According to ML-r2SCAN, CoGa on a-ZrO2 (remark: a learned potential made the glass) has a unrelaxed work of separation of 1.01 J/m². According to ML-r2SCAN, Nb2Hf3Ir3 (space group Pm) has a shear modulus of 79 GPa. According to ML-HSE06, Rb2Co(CO3)2 (space group P-1) has a predicted band gap of 4.66 eV. According to ML-r2SCAN, a neutral titanium vacancy defect in HfTiO4 (space group I4_1/amd) (Ti-rich chemical potentials) has a formation energy of 14.56 eV. According to ML-r2SCAN, La2Au4ZnGa3 (001) (space group P-4m2) has a work function of 3.77 eV. At the ML model of the study of a defect (r2SCAN, against HSE06's band edges) level, substitutional carbon on the nitrogen site in Zn2GaTaN4 (space group Pbca) (remark: further charges may be stable) shows a defect's formation energy in mid-gap, under the growth that favours it of 2.26 eV. According to ML-r2SCAN+rVV10, BiOBr (001) grown on Ir (111) (remark: this method failed a lab check) has a work of separation of 0.64 J/m². According to ML-r2SCAN+U, Ac2MoO6 (space group P2_12_12_1) has a predicted band gap of 3.10 eV. According to ML-HSE06, Rb3CuZn2Mo4O16 (space group I-42d) has an electronic permittivity of 2.91. At the ML-r2SCAN level, SrZn4Sn6 (space group P-6m2) shows a predicted band gap of 0.00 eV. At the ML-r2SCAN+U and HSE06 level, Zn6Mn5O15 (space group C2) shows a static dielectric constant of 12.2. At the ML-r2SCAN level, La6VInBP3O10 (space group P-1) shows a hole mass of 2.02 m_e. At the ML-r2SCAN level, amorphous Ga64Zn19Ni17 oxide (remark: a learned potential made the glass) shows a static dielectric constant of 11.8. According to ML-r2SCAN+rVV10, the HfTeS homobilayer (remark: this method failed a lab check) has a work of separation of 0.278 J/m². According to ML-r2SCAN, TaCa on amorphous ZrO2 (remark: a learned potential made the glass) has a unrelaxed work of separation of 3.22 J/m². At the ML-r2SCAN+rVV10 level, amorphous (In2O3)0.458(Al2O3)0.169(SnO2)0.305(Ga2O3)0.068 (remark: a learned potential made the glass) shows a Young's modulus of 118 GPa.